Estimated by a model fitted to DFT

Nb3Ge(100)/ScGe2(010) by ML-predicted r²SCAN+rVV10 → work of separation W_sep 3.47 J m⁻²
R-3m RbLaS2(10-14) on P-4m2 CdZnTe2(100) [zincblende (110)] by ML-predicted r²SCAN+rVV10 → work of separation W_sep 0.45 J m⁻²
P-3m1 TiTe2(0001) on I4/mcm CuAl2(211) by ML-predicted r²SCAN+rVV10 → work of separation W_sep 0.8 J m⁻²
tetragonal YSi2(001)/MgCu2(110) by ML-predicted r²SCAN+rVV10 → work of separation W_sep 2.72 J m⁻²
Hf2Si(101)/ThN(100) by ML-predicted r²SCAN+rVV10 → work of separation W_sep 2.26 J m⁻²
YScO3(100)/Li3Sb(110) by ML-predicted r²SCAN+rVV10 → work of separation W_sep 1.1 J m⁻²
Fd-3m La2Hf2O7(110) on R-3m RbLaO2(10-14) by ML-predicted r²SCAN+rVV10 → work of separation W_sep 1.03 J m⁻²
Pd5B2(100)/TiAl(101) by ML-predicted r²SCAN+rVV10 → work of separation W_sep 3.98 J m⁻²